The numbers that follow are not calculations or measurements: all are machine-learned estimates of what the specified method would give. Some random noise has been added.

For a substitutional B atom at the boundary between germanium(110) and a film of tantalum disilicide (CrSi2 type) (remark: an idealized interface), we find the estimated DFT (r2SCAN) segregation energy per dopant atom to be -0.6 eV.
System: the Ge–Ca complex (Ge_{Zr}–Ca_{Zr}) in zircon-type ZrSiO₄; functional: estimated hybrid DFT (HSE06); binding energy of the complex for neutral pair from neutral constituents (positive = bound): about 0.9 eV.
For the manganese-lanthanum pair (Mnᵢ–La_{Ge}) in zinc-blende SiGe (ordered arrangement of the alloy atoms), we find the estimated hybrid DFT (HSE06) binding energy (neutral pair from neutral constituents, > 0 is attractive) to be 2.2 eV.
We report the estimated hybrid DFT (HSE06) binding energy (positive if they attract) (between neutral defects) for Pd$_{\mathrm{i}}$-Ti$_{\mathrm{i}}$ in cubic scandium oxide as 1.28 eV.
Density functional theory with estimated r2SCAN+rVV10 puts the relaxed adhesion energy (work per area to split the interface, minimized over which surface keeps the impurity) for molybdenum(110) on C-ended ditungsten carbide (110) with F at a dose of 5.0e14 cm^-2 where the two meet (remark: this method has passed no lab check, and failed one on pairs that react) at 2.20 J/m^2.
Next is La on Ge's site next to Li on Ge's site in diamond-cubic Ge (Fd-3m), where estimated hybrid DFT (HSE06) puts the pair binding energy (positive = bound) for neutral pair from neutral constituents at 3.0 eV.
Here the total binding energy (fully separated minus clustered, neutral charge states throughout) for a vacancy with one Bi and three Mg on neighbouring lattice sites in diamond cubic Si (Fd-3m) is given by estimated hybrid DFT (HSE06) as 6.7 eV.
Estimated DFT (r2SCAN) | an interstitial Ni atom located at the silicon(100)/alpha-FeSi2 boundary (remark: an idealized interface) | interfacial segregation energy | about -1.4 eV
